Approximate values from a learned model

Calculations on monoclinic CIr2MoTaY2 (Cm) with ML-r²SCAN yield an elastic constant C12 of 123 GPa.
With ML-r²SCAN, we obtain for trigonal Ru3Zn2Zr (P-3m1) an elastic constant C12 of 152 GPa.
Calculations on rhombohedral In2O6Zn3 (R3m) with ML-r²SCAN yield an elastic constant C12 of 131 GPa.
With ML-r²SCAN, we obtain for Ti5CO2N2 (R-3m) an elastic constant C12 of 146 GPa.
With ML-r²SCAN, we obtain for O2Ir2Mg3 (C2/m) an elastic constant C12 of 114 GPa.
Calculations on monoclinic GaMnRh (P2/m) with ML-r²SCAN yield an elastic constant C12 of 123 GPa.
With ML-r²SCAN, we obtain for tetragonal BBe3Co4 (P4/mmm) an elastic constant C12 of 143 GPa.
With ML-r2SCAN+U, we obtain for orthorhombic FeO17Ti8 (Pnma) an elastic constant C12 of 153 GPa.
With ML-r²SCAN, we obtain for HoAgMg (P63mc) an elastic constant C12 of 51 GPa.
Calculations on tetragonal AlCaGe3 (I4mm) with ML-r²SCAN yield an elastic constant C12 of 62 GPa.
With ML-r2SCAN+rVV10, we obtain for monoclinic Mg7SSr7Te16 (C2/m) an elastic constant C12 of 23 GPa.
Calculations on cubic LuNiRhY (F-43m) with ML-r²SCAN yield an elastic constant C12 of 88 GPa.